Estimates, from a fitted model

For each compound: ML-estimated shear modulus [GPa]; ML-estimated formation enthalpy per atom [eV/atom]; ML-estimated thermal conductivity κ [W/(m K)]; ML-estimated Debye temperature [kelvin]; ML-estimated average volume per atom [Å³]
Bi0.13Sb1.87Te3 is 18.7 -0.13 1.19 165 32.1
V8Si41 is 112 -0.18 18.9 693 14.28
As2.34Mg2Sn0.66 is 28.6 -0.48 1.87 290 23.4
Al3DyC3 (Pbca, no. 61) is 125 -0.48 9.1 671 12.50
MoMgP6H4O21 is 25.5 -2.15 2.88 426 12.13
Ba0.92Cu4Sb7.15Sn4.85 is 28.6 -0.21 9.3 220 25.4
Nb2.55V0.45Sn0.9 is 58 -0.18 4.75 292 17.94
NiSiO3 is 79 -2.38 7.1 663 10.12
Sb0.1944Mn2.2356Fe0.47Ca0.12Al1.98Si3O12 is 94 -2.91 4.03 711 9.96
Co3Sb4 is 58 -0.16 6.7 310 18.44
tungsten monosulfide is 60 -0.56 25.4 273 16.29
CaLuBTiO6 is 71 -3.37 2.74 505 11.35
Ga3Sm is 40.3 -0.58 28.3 279 20.0
CsCd0.85Hg0.15F3 (Pm-3m, no. 221) is 24.6 -2.64 1.93 265 18.08
BiCdCsTe3 is 10.0 -0.58 0.354 121 38.3
Mg2Si0.79Sn0.198Ge0.002Sb0.01 is 44.3 -0.24 3.91 507 22.2
gallium metaphosphate is 29.8 -2.41 3.21 442 13.34
Sm2LiIBr6 is 10.6 -2.04 0.438 152 30.6
SnSrF6 is 16.1 -3.28 2.65 241 17.21
Ag2Cd2Eu6BaGe5 is 28.1 -0.67 0.92 200 26.8
CrNbTiSb3 is 58 -0.42 3.89 305 20.1
LaAsF8 (P21/m, no. 11) is 14.9 -3.09 1.50 250 14.93
Cs3I5Ag2 is 5.2 -1.23 0.280 96.4 44.3
Ti6NSiC4 is 159 -1.09 25.8 805 11.08
CaTeOsO6 is 30.1 -1.69 2.32 297 13.76
Co2Hg2H2Cr2O11 is 23.4 -1.26 1.53 280 12.42
AgCl0.3I0.7 is 5.6 -0.39 0.164 105 29.9
V5SiC2 is 132 -0.62 20.4 660 11.15